Surrogate-model predictions

monoclinic hafnium dioxide (P2_1/c), As_O–Li_i center; surrogate HSE06; E_b (energy released on pairing) for Fermi energy at mid-gap 0.53 eV
m-zirconium oxide, Ca_Zr–Mg_Zr center; estimated HSE06; E_b (energy released on pairing) for (Ca_Zr–Mg_Zr) (q = -4) formed from Ca_Zr (q = -2) + Mg_Zr (q = -2) -0.58 eV
4H-carborundum, Na_C–H_i center; estimated HSE06 (remark: shallow levels aren't counted); (-1/-2) thermodynamic transition level above the valence band edge 2.77 eV
α-gallium mononitride, Li_i–Na_i center; ML-estimated HSE06; E_b (energy released on pairing) for Fermi energy at the valence band edge -0.29 eV